ML-r²SCAN+rVV10 predicts that Pnnm FeAs2(010) on top of P4/mmm TiAl(101) (remark: this method failed a lab check) has a separation work of 2.71 J m⁻².

ML-r²SCAN+rVV10 gives Fm-3m PbS(100) on R-3m RbTbS2(10-11) (remark: this method failed a lab check) a separation work of 0.40 J m⁻².

ML-r²SCAN+rVV10 gives Cmcm BaPd(010) on top of Cmc2_1 Al4CO4(110) (remark: this method failed a lab check) a separation work of 1.20 J m⁻².

ML-r²SCAN+rVV10 gives Pnma Ni2Si(001) on top of I4mm Pb2ZrTiO6(100) [perovskite (110)] (remark: this method failed a lab check) a separation work of 1.95 J m⁻².

ML-r²SCAN+rVV10 predicts that Fm-3m BaF2(110) on top of F-43m BeTe(111)A, lattice match 3 (remark: this method failed a lab check) has a separation work of 1.02 J m⁻².

ML-r²SCAN+rVV10 gives P6_3/mmc Ta2GaC(0001) on top of Fm-3m ZrN(100) (remark: this method failed a lab check) a separation work of 2.97 J m⁻².

ML-r²SCAN+rVV10 predicts that R-3m Ge4As2Te7(0001) on top of P4_2/mnm MoO2(101) (remark: this method failed a lab check) has a separation work of 0.77 J m⁻².

ML-r²SCAN+rVV10 gives P2_1/m Ir4Si5(001) on top of I-42d ZnSnAs2(101) (remark: this method failed a lab check) a separation work of 1.72 J m⁻².

ML-r²SCAN+rVV10 predicts that P4_2/mnm RuO2(100) on top of P2_12_12_1 BaGeO3(001) (remark: this method failed a lab check) has a separation work of 0.93 J m⁻².

ML-r²SCAN+rVV10 predicts that Fd-3m La2Zr2O7(110) on P2/c ScTaO4(110) (remark: this method failed a lab check) has a separation work of 1.52 J m⁻².

ML-r²SCAN+rVV10 gives Pbcm CaNb2O4(100) on top of Pnma Ni2Si(001) (remark: this method failed a lab check) a separation work of 1.89 J m⁻².

ML-r²SCAN+rVV10 predicts that Fm-3m GdSb(100) on top of Fm-3m TaN(100), lattice match 2 (remark: this method failed a lab check) has a separation work of 1.26 J m⁻².